{"compound": "3C-SiC(001) with an YB₁₂ overlayer", "method": "ML-r2SCAN with HSE06 band edges", "remark": "this method failed a lab check", "Schottky barrier to the conduction band [eV]": 0.5}
{"compound": "RuB2 on Ge(001)", "method": "ML-r2SCAN with HSE06 band edges", "remark": "this method failed a lab check", "Schottky barrier to the conduction band [eV]": 0.6}
{"compound": "InGaAs₂(001) with a TaNi₃ overlayer", "method": "ML-r2SCAN with HSE06 band edges", "remark": "this method failed a lab check", "Schottky barrier to the conduction band [eV]": 0.0}
{"compound": "ZnO(0001) with a Mo₂S₃ overlayer", "method": "ML-r2SCAN with HSE06 band edges", "remark": "this method failed a lab check", "Schottky barrier to the conduction band [eV]": -0.6}
{"compound": "Sc3RuC4 on InGaAs2(110)", "method": "ML-r2SCAN with HSE06 band edges", "remark": "this method failed a lab check", "Schottky barrier to the conduction band [eV]": -0.2}
{"compound": "InAlP₂(001) with a LaPd₃ overlayer", "method": "ML-r2SCAN with HSE06 band edges", "remark": "this method failed a lab check", "Schottky barrier to the conduction band [eV]": 1.1}
{"compound": "CdTe(001) with a V₅Si₃ overlayer", "method": "ML-r2SCAN with HSE06 band edges", "remark": "this method failed a lab check", "Schottky barrier to the conduction band [eV]": 0.4}
{"compound": "SiGe(110) with a Ca₅Si₃ overlayer", "method": "ML-r2SCAN with HSE06 band edges", "remark": "this method failed a lab check", "Schottky barrier to the conduction band [eV]": 0.8}
{"compound": "CdS(0001̄) with an AuCu₃ overlayer", "method": "ML-r2SCAN with HSE06 band edges", "remark": "this method failed a lab check", "Schottky barrier to the conduction band [eV]": 0.4}
{"compound": "Si(111) with an AuAl₂ overlayer, with S segregation", "method": "ML-r2SCAN with HSE06 band edges", "remark": "this method failed a lab check", "Schottky barrier to the conduction band [eV]": 0.6}
{"compound": "TaMoN on ZnS(001)", "method": "ML-r2SCAN with HSE06 band edges", "remark": "this method failed a lab check", "Schottky barrier to the conduction band [eV]": 1.1}
{"compound": "3C-SiC(001) with a Ru₂B₃ overlayer", "method": "ML-r2SCAN with HSE06 band edges", "remark": "this method failed a lab check", "Schottky barrier to the conduction band [eV]": 0.6}